K2ZnO2 has an ML-estimated heat of formation of -1.57 eV/atom.
Cu$_{2}$SeO$_{3}$ has an ML-estimated heat of formation of -0.72 eV/atom.
Ba$_{2.8}$Ca$_{1.2}$As$_{2.6}$ has an ML-estimated heat of formation of -1.38 eV/atom.
Nd$_{6}$S$_{4}$ClN$_{3}$ (Pnma, orthorhombic) has an ML-estimated heat of formation of -2.17 eV/atom.
W$_{2}$As$_{17}$ has an ML-estimated heat of formation of -0.01 eV/atom.
NiSn$_{2}$ has an ML-estimated heat of formation of -0.21 eV/atom.
EuI$_{3}$ has an ML-estimated heat of formation of -1.59 eV/atom.
PtBr$_{4}$ has an ML-estimated heat of formation of -0.39 eV/atom.
K4PrAg2SbAs2 has an ML-estimated heat of formation of -0.75 eV/atom.
Ce$_{3}$Ga$_{11}$ has an ML-estimated heat of formation of -0.44 eV/atom.
Cl2O5 has an ML-estimated heat of formation of 0.00 eV/atom.
Mn$_{11}$Ge$_{8}$ has an ML-estimated heat of formation of -0.18 eV/atom.